At the ML-r2SCAN meta-GGA level, Sr2Au3AlSb4 (Pm) shows a longitudinal wave speed c$_L$ of 3.25 km/s. According to ML-r2SCAN meta-GGA, monoclinic BaTi(VO$_4$)$_2$ (#15) has a longitudinal wave speed c$_L$ of 5.09 km/s. According to ML-r2SCAN meta-GGA, MgNb4ZnO12 (P3112) has a longitudinal wave speed c$_L$ of 7.34 km/s. According to ML-r²SCAN+U, monoclinic Ti$_2$MnNi$_3$O$_8$ (#8) has a longitudinal wave speed c$_L$ of 7.36 km/s. According to ML-r²SCAN+U+rVV10, monoclinic CsGdAs$_6$W$_3$O$_{23}$ (#13) has a longitudinal wave speed c$_L$ of 3.79 km/s. At the ML-r2SCAN meta-GGA level, orthorhombic RhZn$_5$ (#65) shows a longitudinal wave speed c$_L$ of 4.64 km/s. At the ML-r2SCAN meta-GGA level, cubic Ba$_2$ZrRuO$_6$ (#225) shows a longitudinal wave speed c$_L$ of 6.67 km/s. At the ML-r²SCAN+U level, monoclinic Sn$_3$V$_5$O$_{12}$ (#15) shows a longitudinal wave speed c$_L$ of 5.33 km/s. According to ML-r2SCAN meta-GGA, orthorhombic Zr$_7$Tc$_{14}$C$_{22}$ (#31) has a longitudinal wave speed c$_L$ of 8.18 km/s. At the ML-r²SCAN+U level, Ti3VSb2(AsO4)6 (P-1) shows a longitudinal wave speed c$_L$ of 4.70 km/s. At the ML-r2SCAN meta-GGA level, orthorhombic GdFeGe$_2$ (#71) shows a longitudinal wave speed c$_L$ of 4.59 km/s. According to ML-r2SCAN meta-GGA, orthorhombic SmNiGa (#62) has a longitudinal wave speed c$_L$ of 3.93 km/s.